Crystal	Symmetry	Functional	Remark	Result
interface between Bi3Tc and a-Al2O3	-	ML-r2SCAN	a learned potential made the glass; this method failed a lab check	effective work function 4.28 eV
La2Ni4Sn2NO	Fm-3m	ML-r2SCAN+rVV10	-	formation energy -0.96 eV/atom